Read every value below as a machine-learned estimate of what the stated method would give, not as a calculation or measurement. Some random noise has been added.

Method: ML-estimated r2SCAN+rVV10; property: work of adhesion (energy per area to part the interface into relaxed surfaces, leaving the impurity where the energy is lower); structure: Pd(111)/rutile-type TiO2(101) with 6.0 atoms of Mg per square nanometre between film and substrate (remark: this method failed a lab check: a work of adhesion's change between two substrates); value: about 2.10 J/m².
With the ML-estimated r2SCAN+rVV10 functional, the relaxed adhesion energy (work per area to split the interface, minimized over which surface keeps the impurity) for the Cu(111)/N-ended TaN(10-12) (tungsten carbide structure) junction incorporating an amount of Cl equivalent to 0.40 ML (remark: this method has passed no lab check, and failed one on pairs that react) works out to 0.4 J/m2.
In this work, the relaxed work of separation (cost per unit area of detaching the film, with the impurity on the more favourable face) for Ru(0001) on baddeleyite-type ZrO2(-111) with Cl at a coverage of 0.43 ML where the two meet (remark: not checked against measurements) at the ML-estimated r2SCAN level is about 0.11 J/m2.
The ML-estimated r2SCAN+rVV10 result for the relaxed interfacial work of separation of Sn(100) deposited over 7.1e14 atoms/cm² of H on rock salt-type HfN(001) (remark: this method has passed no lab check, and failed one on pairs that react) is 1.44 J/m2.
The interfacial work of separation that ML-estimated r2SCAN assigns to the Ca(111)/FeB-type TiSi(210) junction incorporating a sheet density of 2.1e14 B atoms per cm² (remark: not checked against measurements) is 1.7 J/m2.
Modelling the Ni(001)/Al2O3(11-20) (corundum structure) junction incorporating 4.2 atoms/nm² of C (remark: not checked against measurements) with ML-estimated r2SCAN, one finds that the relaxed work of separation (cost per unit area of detaching the film, with the impurity on the more favourable face) is about 0.59 J/m2.
The relaxed interfacial work of separation for a film of Cu(001) on V2C(111) (ζ-Fe2N structure) with O at a dose of 3.4e14 cm^-2 at the interface (remark: not checked against measurements), according to ML-estimated r2SCAN, is 1.8 J/m².
ML-estimated r2SCAN+rVV10 predicts the work of separation (relaxed, with the impurity staying on whichever surface gives the lower energy) for Sn(100) on rock salt-type VC(110) with 4.1 B atoms per square nanometre trapped beneath the film (remark: this method has passed no lab check, and failed one on pairs that react) to be 1.14 J/m².
The relaxed work of separation (cost per unit area of detaching the film, with the impurity on the more favourable face) that ML-estimated r2SCAN+rVV10 assigns to ZrO2(110) (polar orthorhombic hafnia structure) coated with W(110), with 5.4 atoms of H per square nanometre at the boundary (remark: this method failed a lab check: a work of adhesion's change between two substrates) is about 1.5 J/m².
ML-estimated r2SCAN+rVV10 separation energy per unit area (after relaxation, impurity kept on the side that minimizes the energy) for a layer of Na(110) on a substrate of TiSi2(001) (C54 structure) with 1.0e15 N atoms per square centimetre sandwiched between them (remark: this method has passed no lab check, and failed one on pairs that react): about 1.3 J/m².
In the case of the interface between Au(001) and MoB2(10-14) (rhombohedral MoB2 structure) containing 1/3 ML of Cl (remark: not checked against measurements), the separation energy per unit area (after relaxation, impurity kept on the side that minimizes the energy) from ML-estimated r2SCAN is 0.50 J/m2.
Within the ML-estimated r2SCAN+rVV10 approximation, the relaxed work of adhesion for the Pt(001)/PtCoO2(11-20) (delafossite structure) junction incorporating 10.4 atoms of S per square nanometre (remark: this method has passed no lab check, and failed one on pairs that react) takes the value 1.8 J/m2.
With ML-estimated r2SCAN, the relaxed separation energy per unit area for fluorite-type ThO2(111) covered first with 12.7 atoms/nm² of C and then with NiAl(110) (remark: not checked against measurements) is about 0.0 J/m².
For the relaxed work of adhesion for a film of Ag(001) on TaSi2(0001) (C40 structure) with Zr impurities at 1.3e15 cm⁻² at the interface (remark: not checked against measurements), the ML-estimated r2SCAN value is about 2.51 J/m2.
What does ML-estimated r2SCAN+rVV10 give for the relaxed work of adhesion of an interface holding 7.2 B atoms per square nanometre between Os(0001) and B-ended aluminium diboride-type TiB2(0001) (remark: this method has passed no lab check, and failed one on pairs that react)? about 3.5 J/m².
Estimated separation energy per unit area (after relaxation, impurity kept on the side that minimizes the energy) for CuAu(101) on rock salt-type TaN(110) with 0.42 ML of H between them (remark: this method has passed no lab check, and failed one on pairs that react) (ML-estimated r2SCAN+rVV10): about 1.3 J/m².
